ML estimates for real and hypothetical materials (not first-principles results):

compound; symmetry; case; method; remark; E(+/0) - E_VBM [eV]
In3AsP2; No. 9; point defect S_P; ML-HSE; further charges may be stable; 1.07
LaWN3; No. 11; point defect N_i; ML-DD-RSH-CAM; further charges may be stable; 1.53
SiO2; No. 198; point defect V_O; ML-r²SCAN with HSE06 band edges; further charges may be stable; 2.33
ordered Hg0.5Cd0.5Te; No. 65; point defect In_Cd; ML-r²SCAN+rVV10 with HSE06 band edges; further charges may be stable; 0.82
SnS; No. 62; point defect Sb_Sn; ML-HSE; further charges may be stable; 1.17
BaZn2Ga6Ge2O14; No. 164; point defect Ga_i; ML-r²SCAN with HSE06 band edges; further charges may be stable; 3.24
Pa3Rh3Sb4; No. 220; point defect H_i; ML-r²SCAN with HSE06 band edges; further charges may be stable; 0.63
orthorhombic inverse perovskite Sr3SiO; -; point defect N_Si; ML-HSE; further charges may be stable; 0.43